Estimated by a model fitted to DFT

Within estimated HSE06, N substituting for Si and one F atom in place of a host C atom on neighbouring sites in 4H-SiC (P63mc) (remark: shallow levels aren't counted) is found to have a location of ε(+1/0) above the valence band edge of 2.06 eV. Al on Ge's site next to Mg on Ge's site in rutile GeO2 was studied in ML-estimated HSE06, where its pair binding energy at total charge 0 equals 0.83 eV. A Lu atom occupying a Hf site paired with a Cu interstitial in HfO2 (Pca21) was studied in ML-estimated HSE06 (remark: shallow levels aren't counted), where its ε(0/-2) referenced to the valence band edge equals 5.05 eV. Within surrogate HSE06, a complex of an extra Mn atom between lattice sites and Zn substituting for Ca at nearest-neighbour separation in CaF2 (Fm-3m) (remark: shallow levels aren't counted) is found to have a transition level above valence band (+1/0) of 6.25 eV. The first-neighbour pair formed by one K atom in an interstitial position and the Re_Si substitutional defect in α-quartz SiO2 was studied in estimated HSE06, where its binding energy (positive if they attract) (Fermi level at mid-gap) equals -0.02 eV. Within ML-HSE06, Sb occupying one Zn site directly beside Li at a site normally held by Zn in zinc-blende ZnS is found to have a binding energy when E_F lies at the valence band's top of 0.57 eV. B on C's site next to Ru on C's site in C (Fd-3m) was studied in estimated HSE06 (remark: shallow levels aren't counted), where its ε(0/-1) measured down from the conduction band edge equals 0.85 eV. Substitutional Hf on the Ga sublattice next to a Na interstitial in wurtzite GaN (P63mc) was studied in ML-estimated HSE06, where its binding energy with pair and constituents neutral equals -0.38 eV. Within surrogate HSE06, Be at a site normally held by Al with the Li_Al substitutional defect as its nearest neighbour in zinc-blende AlAs (F-43m) is found to have a binding energy (Fermi level at the conduction band's bottom) of -0.76 eV. A single O interstitial adjacent to Mo on the B sublattice in bulk hexagonal BN was studied in surrogate HSE06 (remark: shallow levels aren't counted), where its transition level above valence band (0/-1) equals 2.71 eV. Mn(i)^+2 in cuprite Cu2O was studied in estimated r2SCAN, where its migration enthalpy equals 0.49 eV. Within ML-HSE06, a complex of sulfur in place of one oxygen atom and scandium replacing a magnesium atom in rock-salt MgO is found to have a charge-conserving binding energy for S_O(0) + Sc_Mg(+1) → S_O–Sc_Mg(+1) of 0.01 eV. Substitutional chlorine on the oxygen sublattice next to rhenium substituting for aluminum in α-Al2O3 was studied in surrogate HSE06, where its binding energy (positive if they attract) (Cl_O(+1) + Re_Al(+2) → Cl_O–Re_Al(+3)) equals -0.75 eV. Within ML-predicted HSE06, one Cl atom in place of a host Ge atom and Si at a site normally held by Ge on neighbouring sites in Ge-I (remark: shallow levels aren't counted) is found to have a +3/+2 level, VBM-referenced of 0.01 eV. Within estimated HSE06, the nearest-neighbour configuration of Zr on the Zn sublattice and Cu at an interstitial site in cubic ZnSe is found to have an energy lowering upon pairing, Zr_Zn(+2) + Cu_i(+1) → Zr_Zn–Cu_i(+3) of -0.57 eV. Within estimated HSE06, interstitial Li directly beside the Si-on-Zn substitution in zincite (ZnO) is found to have a binding energy (attraction positive) for Si_Zn(+2) + Li_i(+1) → Si_Zn–Li_i(+3) of -1.03 eV.